Estimates, from a fitted model

Columns: ML-estimated elastic constant c33 [GPa]; ML-estimated room-temperature thermal conductivity [W/mK]; ML-estimated atomic volume Ω [Å³]; ML-estimated Debye temperature [K]; ML-estimated bulk modulus [GPa]
PbAlF | 72 16.1 19.8 173 47.9
Ge2As | 110 12.0 22 288 47.9
Eu2ZnCu2Mo2O12 | 150 2.41 13.6 340 96
CeCoAl | 120 4.71 18.8 269 71
CaCd(CO3)2 | 100 3.53 11.7 442 90
ZnW3CO9 | 170 2.82 12.2 355 115
N1.98C0.02 | 3.4 1.65 20 89.1 2.58
CePt3 | 240 5.1 17.8 225 171
Rh2WO6 | 400 9.2 10.7 451 239
Be2GeS4 | 140 7.1 17.7 449 71
Tb2MgMnRh2O8 | 250 2.60 11.8 423 163
TiRh2Si2C | 350 11.9 12.9 399 201
SiPtO4 (I41/amd) | 270 18.0 10.8 488 172
Mn3Ni | 200 17.2 12.7 426 100
SiPd3 | 240 10.1 14.0 320 181
Ga31V17 | 220 5.0 15.0 420 117